Formula, Symmetry, Theory, Average interband contribution to Im(ε) in the 800–2500 nm range
La3Cu4Ge6, "P-3m1, trigonal", ML-r2SCAN, 32.9
Zr3Nb14BPb2, "Cmmm, orthorhombic", ML-r2SCAN, 54.1
Co2AgZn9, "P4/mmm, tetragonal", ML-r2SCAN, 43.5
SrInIr2Ge2, "P-3m1, trigonal", ML-r2SCAN, 18.0
Ca6Pd5Au, "Immm, orthorhombic", ML-r2SCAN, 37.0
Li5Si2B12, C2, ML-r2SCAN, 9.9
TiVB4, "Immm, orthorhombic", ML-r2SCAN, 34.6
Al4InGa, Cmcm, ML-r2SCAN, 103.0
MoRuMg, I4mm, ML-r2SCAN, 26.1
Ba3Ni2Ga4, C2/m, ML-r2SCAN, 31.0
Mn4RuAg, "R3m, rhombohedral", ML-r2SCAN, 47.1
Zr5InSn3, "P6_3/mcm, hexagonal", ML-r2SCAN, 27.4
UCu2SiAgRh3, "C2, monoclinic", ML-r2SCAN, 42.4
GaCa8Pd6, "R-3, rhombohedral", ML-r2SCAN, 36.4
Rh5Sc, "C2/m, monoclinic", ML-r2SCAN, 80.5
ErScTaIr2, R-3m, ML-r2SCAN, 23.0
SmTi2Si2, "Pnnm, orthorhombic", ML-r2SCAN, 25.8
Mn2Co4Zn3, "P-3m1, trigonal", ML-r2SCAN, 23.8
Cr2TlC, "P6_3/mmc, hexagonal", ML-r2SCAN, 34.1
La2Ga3Al, "Fmmm, orthorhombic", ML-r2SCAN, 15.2
ScTiN, P3m1, ML-r2SCAN, 23.8
NiAgTe, "Pca2_1, orthorhombic", ML-r2SCAN, 22.9
YRuPd6, P4/mmm, ML-r2SCAN, 45.0
H4AlIn4, "I4/mmm, tetragonal", ML-r2SCAN, 55.4